Neural-network predictions

[ML-HSE06 with spin–orbit coupling] GaSb0.5As0.5–GaP0.125As0.875 heterointerface, pseudomorphic on In0.0625Ga0.9375As(001) (remark: this method failed a lab check): ΔEv (GaAs0.5Sb0.5 relative to GaAs0.875P0.125) = 0.64 eV
[ML-r²SCAN with hybrid band edges] amorphous AlPSe4 on 4H-SiC (remark: a learned potential made the glass; this method failed a lab check): conduction band offset (CBO, AlPSe4 relative to 4H-SiC) = 1.05 eV
[ML-r2SCAN] Rh3Hf on amorphous ZrO2 (remark: a learned potential made the glass): unrelaxed work of separation = 2.61 J m-2
[ML-r²SCAN+rVV10] single-layer tin diselenide on a ruthenium(11-20) electrode: unrelaxed work of separation W_sep = 6.39 J m-2
[ML-r²SCAN with hybrid band edges] amorphous La0.6Si0.4O1.24N0.31/4H-SiC insulator-semiconductor interface (remark: a learned potential made the glass; this method failed a lab check): conduction band offset (CBO, La0.6Si0.4O1.24N0.31 relative to 4H-SiC) = 1.12 eV
[ML-r²SCAN+U] SbGeVO5 (P-1), at 300 K: kL (no isotope scattering) = 5.0 W/(m K)
[ML-r²SCAN+rVV10 with HSE06 band edges] hafnium disulfide (0001) [P-3m1]/Bi2MoO6(120) [Pca21] stack: ΔEv (HfS2 relative to Bi2MoO6) = 0.48 eV
[ML-r2SCAN] IrRh (P63/mmc, hexagonal), neutral Rh vacancy, Rh-rich chemical potentials: E_form = 1.77 eV
[ML-r2SCAN] GeNb4Tm (Cmmm, orthorhombic), (010) face: *OH adsorption energy ΔE from r2SCAN = -2.20 eV
[ML-r2SCAN] Ni2RaZn (Pmma, orthorhombic): formation energy = -0.06 eV per atom
[ML-r2SCAN] Lu3Fe on an amorphous silica substrate (remark: a learned potential made the glass): unrelaxed work of separation = 2.96 J m-2
[ML-r²SCAN+rVV10, averaged at 300 K] Ga3Si2P3O16 (P2221): average hole effective mass = 12.6 m₀
[ML-r2SCAN] Bi2P12Ru4Ti3Y (Pm, monoclinic): bare plasma frequency ωpl = 1.97 eV
[ML-r2SCAN] amorphous silicon aluminum barium oxide (Al/(Si+Al+Ba) = 0.35, Ba/(Si+Al+Ba) = 0.05) (remark: a learned potential made the glass): low-frequency dielectric constant = 5.45
[ML-r²SCAN+rVV10] Br8Ca3Cu2 (C2/m, monoclinic): effective mass of electrons = 0.44 m₀
[ML-r2SCAN] S4Y2Zn (Immm, orthorhombic): predicted band gap = 1.58 eV